Estimated by a model fitted to DFT

1. cubic GaAs, defect pair of substitutional cadmium on the gallium site and substitutional silver on the gallium site: estimated DFT-HSE06 pairing energy for Ag_Ga⁰ + Cd_Ga⁻¹ + h⁺ → (Ag_Ga–Cd_Ga)⁰ (positive = bound) 0.17 eV
2. diamond cubic Si (Fd-3m, cubic), defect pair of a nitrogen interstitial and a substitutional platinum dopant: ML-predicted DFT-HSE06 pairing energy for Pt_Si⁻¹ + N_i⁰ → (Pt_Si–N_i)⁻¹ (positive = bound) 1.62 eV
3. rutile TiO2, defect pair of substitutional rhenium on the titanium site and substitutional lithium on the titanium site: ML-predicted DFT-HSE06 pairing energy for Li_Ti⁻³ + Re_Ti⁺¹ → (Li_Ti–Re_Ti)⁻² (positive = bound) 0.33 eV
4. ZnSe (F-43m, cubic), migration of the germanium interstitial, zinc-blende, neutral charge state: ML-estimated DFT-r2SCAN migration barrier 0.6 eV
5. wurtzite AlN, defect pair of substitutional manganese on the aluminum site and substitutional carbon on the aluminum site: estimated DFT-HSE06 pairing energy for C_Al⁰ + Mn_Al⁻¹ → (C_Al–Mn_Al)⁻¹ (positive = bound) 0.73 eV
6. zinc-blende GaP (F-43m), Be on Ga's site next to a vacancy of P: surrogate DFT-HSE06 pairing energy for Be_Ga⁻¹ + v_P⁺¹ → (Be_Ga–v_P)⁰ (positive = bound) 0.83 eV
7. wurtzite GaN, defect pair of substitutional fluorine on the nitrogen site and substitutional carbon on the gallium site: ML-estimated DFT-HSE06 (remark: shallow levels aren't counted) donor level (+1/0) above Ev 3.17 eV
8. bixbyite In2O3, defect pair of a chlorine interstitial and substitutional silicon on the indium site: estimated DFT-HSE06 pairing energy for Si_In⁺¹ + Cl_i⁺¹ → (Si_In–Cl_i)⁺² (positive = bound) 0.3 eV
9. Cu2O (Pn-3m, cubic), migration of the platinum interstitial, cuprite, neutral charge state: ML-estimated DFT-r2SCAN migration barrier 0.83 eV
10. rutile GeO2 (P4_2/mnm, tetragonal), defect pair of a nitrogen interstitial and substitutional tin on the germanium site: estimated DFT-HSE06 pairing energy for Sn_Ge⁰ + N_i⁺¹ → (Sn_Ge–N_i)⁺¹ (positive = bound) 0.01 eV
11. HfO2 (Pca21), N on O's site next to interstitial Mn: ML-estimated DFT-HSE06 (remark: shallow levels aren't counted) acceptor level (0/-1) above Ev 4.21 eV
12. 3C-SiC (F-43m, cubic), defect pair of substitutional chlorine on the silicon site and substitutional aluminum on the silicon site: ML-DFT-HSE06 pairing energy for neutral pair from neutral constituents (positive = bound) 2.55 eV
13. BeO (P6_3mc, hexagonal), migration of the copper interstitial, wurtzite, 2+ charge state: surrogate DFT-HSE06 migration barrier 0.83 eV
14. InGaZnO4 (P2/m, monoclinic), defect pair of substitutional magnesium on the zinc site and substitutional barium on the indium site, compositionally ordered alloy: ML-predicted DFT-HSE06 pairing energy for Ba_In⁰ + Mg_Zn⁰ → (Ba_In–Mg_Zn)⁰ (positive = bound) 0.05 eV
15. ordered Hf0.5Zr0.5O2 (Pc, monoclinic), defect pair of substitutional magnesium on the zirconium site and substitutional lithium on the hafnium site, compositionally ordered alloy: ML-estimated DFT-HSE06 (remark: shallow levels aren't counted) acceptor level (0/-1) below Ec 4.37 eV
16. rhombohedral perovskite LaAlO3, defect pair of substitutional copper on the lanthanum site and substitutional calcium on the lanthanum site: ML-estimated DFT-HSE06 pairing energy for Ca_La⁰ + Cu_La⁺² → (Ca_La–Cu_La)⁺² (positive = bound) 0.53 eV
17. cubic BN, defect pair of substitutional magnesium on the boron site and substitutional lithium on the boron site: ML-DFT-HSE06 pairing energy for Li_B⁺¹ + Mg_B⁰ → (Li_B–Mg_B)⁺¹ (positive = bound) 1.67 eV
18. diamond-cubic Ge (Fd-3m), Te on Ge's site next to interstitial vanadium (V, which isn't a vacancy): surrogate DFT-HSE06 pairing energy for Fermi level at the valence band maximum (positive = bound) -0.57 eV
19. wurtzite ZnO, defect pair of substitutional yttrium on the zinc site and substitutional tin on the zinc site: ML-estimated DFT-HSE06 pairing energy for Sn_Zn⁺² + Y_Zn⁺¹ → (Sn_Zn–Y_Zn)⁺³ (positive = bound) -0.84 eV
20. beta-Ga2O3 (C2/m, monoclinic), defect pair of a copper interstitial and substitutional tantalum on the gallium site: ML-DFT-HSE06 (remark: shallow levels aren't counted) transition level (+1/-1) above Ev 4.13 eV
21. diamond (C), defect pair of a substitutional oxygen dopant and a substitutional nitrogen dopant: estimated DFT-HSE06 (remark: shallow levels aren't counted) acceptor level (0/-1) below Ec 1.88 eV
22. quartz (SiO2) (P3_221, trigonal), defect pair of the oxygen self-interstitial and substitutional niobium on the silicon site: ML-DFT-HSE06 pairing energy for Fermi level at the valence band maximum (positive = bound) -0.54 eV
23. β-Si3N4, defect pair of a carbon interstitial and a carbon interstitial: estimated DFT-HSE06 pairing energy for C_i⁻² + C_i⁻² → (C_i–C_i)⁻⁴ (positive = bound) -0.35 eV
24. molybdenite (MoS2) (P6_3/mmc, hexagonal), defect pair of substitutional manganese on the molybdenum site and substitutional magnesium on the molybdenum site: surrogate DFT-HSE06 pairing energy for Fermi level in the middle of the gap (positive = bound) 0.75 eV